Surrogate-model predictions

crystal  functional  remark  work of separation [J/m²]
Pm-3m PrMg(100) on R3m NiS(02-21)  ML-r²SCAN+rVV10  -  3.2
TiSi2(010) [Cmcm] on cubic CaO(100)  ML-r²SCAN+rVV10  this method failed a lab check: work of separation  2.3
orthorhombic Cr3C2(001) on cubic CsBr(110)  ML-r²SCAN+rVV10  this method failed a lab check: work of separation  0.6
rhombohedral RbLuSe2(10-14) on hexagonal SrAgP(10-10)  ML-r²SCAN+rVV10  -  0.6
delafossite PtCoO2(0001) on γ′-Cu3Al(100)  ML-r²SCAN+rVV10  -  5.3
rhombohedral Al2O3(0001) on trigonal BaMg2Sb2(0001)  ML-r²SCAN+rVV10  -  2.1
orthorhombic SrRuO3(100) on cubic CdTe(110)  ML-r²SCAN+rVV10  this method failed a lab check: work of separation  0.7
Fm-3m NaBr(110) on C2/m Ga2O3(100)  ML-r²SCAN+rVV10  -  0.4
monoclinic Ir4Si5(100) on β-W(111)  ML-r²SCAN+rVV10  -  4.9
rhombohedral Bi(0001) on orthorhombic Sb2S3(100)  ML-r²SCAN+rVV10  this method failed a lab check: work of separation  0.3
bcc Ta(100) on cubic Nb3Pt(100)  ML-r²SCAN+rVV10  -  4.6
rock-salt LaBi(100) on anti-ThCr2Si2-type Gd2BiO2(001)  ML-r²SCAN+rVV10  -  1.4
cubic CoGa(111) on L12 VRh3(111)  ML-r²SCAN+rVV10  -  4.4
WC-type ZrTe(10-11) on α-Cr2O3(01-12)  ML-r²SCAN+rVV10  this method failed a lab check: work of separation  2.9
bcc Li(110) on MAX-phase Ti2AlN(0001)  ML-r²SCAN+rVV10  -  2.1
cubic KCl(110) on rhombohedral RbSmO2(0001)  ML-r²SCAN+rVV10  -  0.2
rock-salt NdTe(100) on hexagonal AlN(10-10)  ML-r²SCAN+rVV10  this method failed a lab check: work of separation  1.2
fcc Cu(110) on tetragonal Hf3Ge2(100)  ML-r²SCAN+rVV10  -  3.7
orthorhombic BaPd(010) on cubic HfRu(100)  ML-r²SCAN+rVV10  -  2.4
orthorhombic ZrSi(001) on tetragonal Mn3Ga(001)  ML-r²SCAN+rVV10  -  2.8
fcc Cu(110) on tetragonal Ba3SiO5(112)  ML-r²SCAN+rVV10  this method failed a lab check: work of separation  0.6
tetragonal Nb3B2(100) on hexagonal Tc(10-10)  ML-r²SCAN+rVV10  -  5.3
orthorhombic NiGe(101) on hexagonal NiAs(10-10)  ML-r²SCAN+rVV10  -  2.2
orthorhombic FeAl6(001) on rock-salt InTe(111)  ML-r²SCAN+rVV10  -  1.3